Machine-learning estimates, not calculations

Formula	Method	Ideal work of separation (W_sep) [J/m2]
tetragonal NbPd₃(001)/bcc Cs(100) junction	ML-estimated r²SCAN+rVV10	1.3
Pnma ScAlO3(110) on R-3 ZnGeO3(0001)	ML-estimated r²SCAN+rVV10	1.6